Surrogate-model predictions for possibly hypothetical materials (not simulated directly).

According to ML-r2SCAN+rVV10, amorphous 56P2O5–44Ta2O5 (mol%) (remark: a learned potential made the glass) has a ΔEf of -2.61 eV atom⁻¹.
According to ML-DFT (r2SCAN), Ti57Al26W17 glass (remark: a learned potential made the glass) has a ΔEf of -0.05 eV atom⁻¹.
At the ML-r2SCAN+rVV10 level, amorphous Mg69In31 oxide (remark: a learned potential made the glass) shows a ΔEf of -2.42 eV atom⁻¹.
At the ML-r2SCAN+rVV10 level, amorphous Si66Mg18N16 oxynitride with 5% N (remark: a learned potential made the glass) shows a ΔEf of -2.70 eV atom⁻¹.